Estimates for ideal, clean interfaces

ML-r2SCAN+rVV10 run on R-3m LiPb(10-11) on Pm-3m HoRh(100) finished: work of separation = 2.83 J/m²
ML-r2SCAN+rVV10 run on hexagonal Y5Ge3(0001) on a hexagonal Sr(0001) substrate finished: work of separation = 1.36 J/m²
ML-r2SCAN+rVV10 run on P6/mmm YB2(10-11) on Fm-3m Ir2P(111) finished: work of separation = 3.55 J/m²
ML-r2SCAN+rVV10 run on SiO2(001) [P41212] on a hexagonal SrIn2P2(0001) substrate finished: work of separation = 1.51 J/m²
ML-r2SCAN+rVV10 run on hexagonal Nd(0001) on a W(111) [Pm-3n] substrate finished: work of separation = 3.69 J/m²
ML-r2SCAN+rVV10 run on interface between Al(001) and LiNbO3(11−20) (remark: this method failed a lab check: a work of adhesion's change between two substrates) finished: work of separation = 1.2 J/m²
ML-r2SCAN+rVV10 run on monoclinic Ba2TiO4(10-1) on a cubic CaF2(110) substrate finished: work of separation = 1.01 J/m²
ML-r2SCAN+rVV10 run on rhombohedral Mo3Te4(10-11) on a cubic Nb(110) substrate finished: work of separation = 2.24 J/m²
ML-r2SCAN+rVV10 run on cubic Pd13Te3(111) on a cubic CdTe(111)B substrate (remark: this method failed a lab check: work of separation) finished: work of separation = 1.78 J/m²
ML-r2SCAN+rVV10 run on hexagonal Sr(10-11) on a cubic Co(110) substrate finished: work of separation = 2.13 J/m²
ML-r2SCAN+rVV10 run on interface between Li(110) and Sr-terminated SrHfO3(010) (remark: this method failed a lab check: a work of adhesion's change between two substrates) finished: work of separation = 0.96 J/m²
ML-r2SCAN+rVV10 run on R-3m MgAl2Se4(0001) on Pmn21 Cu2MgSiSe4(010) finished: work of separation = 0.25 J/m²
ML-r2SCAN+rVV10 run on rhombohedral B13C2(0001) on a cubic NdCd(111) substrate finished: work of separation = 4.09 J/m²
ML-r2SCAN+rVV10 run on hexagonal Co(10-11) on a tetragonal Rb2CaH4(001) substrate (remark: this method failed a lab check: work of separation) finished: work of separation = 0.86 J/m²
ML-r2SCAN+rVV10 run on cubic Fe(111) on a cubic TmTl(111) substrate finished: work of separation = 3.02 J/m²
ML-r2SCAN+rVV10 run on hexagonal La(0001) on a rhombohedral Sr3V2O8(0001) substrate (remark: this method failed a lab check: work of separation) finished: work of separation = 0.96 J/m²
ML-r2SCAN+rVV10 run on orthorhombic Ag3Sn(001) on a hexagonal GaN(10-10) substrate (remark: this method failed a lab check: work of separation) finished: work of separation = 1.26 J/m²
ML-r2SCAN+rVV10 run on hexagonal Be(0001) on a tetragonal CrO2(100) substrate finished: work of separation = 2.59 J/m²
ML-r2SCAN+rVV10 run on Fd-3m Ti2C(111) on P63/mmc Ho(10-11) finished: work of separation = 3.3 J/m²
ML-r2SCAN+rVV10 run on cubic LaPt2(100) on a tetragonal LaOF(001) substrate (remark: this method failed a lab check: work of separation) finished: work of separation = 1.49 J/m²
ML-r2SCAN+rVV10 run on Fd-3m Ge(110) on P-43m Cu3TaTe4(100) finished: work of separation = 0.73 J/m²
ML-r2SCAN+rVV10 run on cubic TiC(100) on a rhombohedral KLaS2(10-14) substrate (remark: this method failed a lab check: work of separation) finished: work of separation = 0.58 J/m²
ML-r2SCAN+rVV10 run on cubic ScRh3(100) on a trigonal Ti2O(0001) substrate finished: work of separation = 6.41 J/m²
ML-r2SCAN+rVV10 run on rhombohedral InF3(01-12) on an orthorhombic Ta3N5(001) substrate finished: work of separation = 1.2 J/m²
ML-r2SCAN+rVV10 run on Fm-3m Al(110) on P63/mmc InGaO3(11-20) (remark: this method failed a lab check: work of separation) finished: work of separation = 2.25 J/m²
ML-r2SCAN+rVV10 run on Fm-3m AgBr(100) on Pnma SrHfO3(010) finished: work of separation = 1.05 J/m²
ML-r2SCAN+rVV10 run on cubic Co(100) on a tetragonal ZrSiSe(001) substrate finished: work of separation = 1.83 J/m²
ML-r2SCAN+rVV10 run on Pm-3m TmIn3(100) on Pnma SrY2O4(001) (remark: this method failed a lab check: work of separation) finished: work of separation = 1.22 J/m²
ML-r2SCAN+rVV10 run on TaN(10-10) [P-6m2] on an orthorhombic Ag3Sn(001) substrate finished: work of separation = 1.1 J/m²
ML-r2SCAN+rVV10 run on cubic Au(100) on a cubic Rb2SnCl6(100) substrate (remark: this method failed a lab check: work of separation) finished: work of separation = 0.27 J/m²
ML-r2SCAN+rVV10 run on cubic Pt(111) on a cubic MgCu2(110) substrate finished: work of separation = 3.88 J/m²
ML-r2SCAN+rVV10 run on Pm-3m ScAl3(110) on Pbca PdS2(001) (remark: this method failed a lab check: work of separation) finished: work of separation = 1.6 J/m²